Machine-learning estimates, not calculations

| compound | theory | remark | work of separation W_sep [J m⁻²] |
|---|---|---|---|
| tetragonal LaSF (001) on top of rhombohedral NaErS2 (10-14) | ML-estimated r²SCAN+rVV10 | - | 1 |
| R-3m HgIn(01-12) on Pnma YScO3(110) | ML-estimated r²SCAN+rVV10 | this method failed a lab check: work of separation | 0.9 |